Formula, Symmetry, Theory, Resistivity at 300 K [μΩ cm]
W2Ir3Bi6Ta, "Immm, no. 71", ML-r2SCAN, 71
Al3Cu2CoZr2Hf, "Amm2, no. 38", ML-r2SCAN, 72